Machine-learning estimates, not calculations

When molybdenum at a carbon site paired with a N_i interstitial in 4H-SiC is calculated with ML-estimated HSE06, the binding energy (positive if they attract) (between neutral defects) is 1.61 eV.
When the Ni_Hf-Y_Hf pair in ferroelectric orthorhombic HfO2 is calculated with surrogate HSE06, the Fermi-level-dependent binding energy at the conduction band's bottom is -0.28 eV.
When W replacing a Ga atom next to a F_i interstitial in InGaZnO4 [P2/m] (an ordered alloy) is calculated with ML-HSE06, the energy released by the reaction W_Ga(+2) + F_i(-1) → W_Ga–F_i(+1) is 1.02 eV.
We ran estimated HSE06 on the Al_Si substitutional defect directly beside a single Be interstitial in diamond cubic Si and found that its binding energy of the complex formed via Al_Si(-1) + Be_i(0) → Al_Si–Be_i(-1) is 0.19 eV.
When substitutional C on the Al sublattice next to substitutional Te on the N sublattice in wurtzite AlN [P63mc] is calculated with estimated HSE06, the binding energy of the complex formed via C_Al(-1) + Te_N(+1) → C_Al–Te_N(0) is 3.03 eV.
When substitutional Mg on the Al site and W occupying one Al site side by side in θ-Al2O3 is calculated with ML-estimated HSE06, the fixed-charge binding energy (q = +1) is 1.02 eV.